Estimates only: a machine-learned model predicted what each named method would give, and no value below is a calculation or measurement. Some random noise has been added.

With the ML-r2SCAN functional, the dopant segregation energy (best interface site relative to the semiconductor interior, negative if the interface is preferred) for antimony substituting for Si at the junction of V$_3$Ge (relaxed from COD 1538974) and silicon(110) (remark: an idealized interface) works out to -0.9 eV.
System: substitutional vanadium on the Ga site adjacent to the C interstitial in CuAu-I ordered InGaAs2 (No. 115, ordered alloy structure); functional: ML-HSE06; E_bind (neutral pair from neutral constituents, positive if bound): 2.5 eV.
Entry for Li on Si's site next to interstitial Hf in zinc-blende SiGe (F-43m, an ordered alloy): ML-HSE06 association energy (neutral defects, positive if bound) = about 2.8 eV.
Method: ML-r2SCAN+rVV10; property: work of separation; structure: an interface holding 1/4 ML of magnesium between copper(111) and Ru-terminated ruthenium monosilicide (111) (remark: this method has passed no lab check, and failed one on pairs that react); value: 2.8 J/m².
Applied to a bromine–lanthanum defect pair ($\mathrm{Br_{Ge}}$–$\mathrm{La_{Si}}$) in zinc-blende SiGe (ordered alloy phase), ML-HSE06 gives the binding energy E$_{b}$ (neutral defects, > 0 is attractive) as 3.55 eV.
The ML-r2SCAN result for the dopant segregation energy (positive if the dopant prefers the semiconductor interior to every interface site) of tellurium at a site normally held by Si at the junction of V$_3$B$_2$ and silicon(001) (remark: an idealized interface) is -1.5 eV.
Question: For a film of silver(111) on Ta-terminated tungsten carbide-structured tantalum nitride (0001) with an amount of chlorine equivalent to 0.71 ML at the interface (remark: not checked against measurements), what is the work of separation in ML-r2SCAN? Answer: 0.1 J/m².
The ML-r2SCAN result for the work of separation (relaxed, with the impurity staying on whichever surface gives the lower energy) of the gold(001)/Si-terminated cobalt monosilicide (111) interface after the addition of 9.0e14 boron atoms per square centimetre (remark: not checked against measurements) is about 1.74 J/m².
Note on a layer of tungsten(110) on a substrate of TaN-terminated tungsten carbide-structured tantalum nitride (10-11) with zirconium at 1 monolayer coverage sandwiched between them (remark: not checked against measurements): relaxed adhesion energy (work per area to split the interface, minimized over which surface keeps the impurity) with ML-r2SCAN is 3.2 J/m².
What does ML-r2SCAN give for the interface segregation energy (lowest-energy interface site minus semiconductor bulk site) of RhSb on silicon(001) with one nitrogen atom in an interstitial position at the interface (remark: an idealized interface)? -1.65 eV.
Within the ML-HSE06 approximation, the complex binding energy (positive means attraction) for neutral pair from neutral constituents for the H(F)–Au(Ca) center in cubic CaF₂ takes the value 2.24 eV.
ML-r2SCAN predicts the relaxed separation work for tin dioxide (100) coated with gold(001), with 2.2e14 zirconium atoms per square centimetre at the boundary (remark: not checked against measurements) to be 0.2 J/m².
ML-r2SCAN | the rhenium(0001)/molybdenum dioxide (-101) interface after the addition of nitrogen at 0.62 monolayer coverage (remark: not checked against measurements) | separation energy per unit area (after relaxation, impurity kept on the side that minimizes the energy) | about 0.4 J/m²
